Estimated by a model fitted to DFT

Within surrogate HSE06, Te substituting for O and La occupying one Hf site on neighbouring sites in polar orthorhombic HfO2 (remark: shallow levels aren't counted) is found to have an energy of the +5/+3 transition above the valence band top of 0.96 eV.